Neural-network predictions for real and hypothetical materials.

When a (101̄0)-oriented surface of Mg₁₀Sn₉Au₅ (P6₃/mcm, hexagonal) is calculated with ML-r²SCAN, the work function is 4.08 eV.

We ran ML-r2SCAN+rVV10 on Cu(001) on Mo2N(100) (anti-anatase structure) (remark: this method failed a lab check) and found that its W_sep is 3.06 J m-2.

We ran ML-r²SCAN on MgCdZn₂Se₄ (I4̄, tetragonal) and found that its modulus of rigidity is 21.8 GPa.

We ran ML-r²SCAN on non-crystalline Si₀.₈₁B₀.₁₂Ge₀.₀₅Mg₀.₀₂O₁.₉₂ (remark: a learned potential made the glass) and found that its zero-frequency dielectric constant is 3.88.

We ran ML-r2SCAN+rVV10 on PbAg₂MgSnTe₄ (Cm, monoclinic) and found that its ΔHf is -0.37 eV/atom.

We ran an ML model of the study of adsorption in HSE06 (starting from r2SCAN+rVV10's structures) on the (310) surface of Pd5O2 (C2/c) and found that its energy of adsorption of CO from the Heyd–Scuseria–Ernzerhof (HSE06) functional is -2.03 eV.

When a (010)-oriented surface of HgBeS₂ (Pna2₁, orthorhombic) (from the bulk band edges) is calculated with ML-r²SCAN, the valence band maximum below the vacuum level is 6.21 eV.

We ran ML-r²SCAN on Ag₂CdSnS₄ (Pna2₁, orthorhombic) (remark: without LO-TO splitting) and found that its highest phonon wavenumber at q = 0 (without LO–TO splitting) is 350 cm^-1.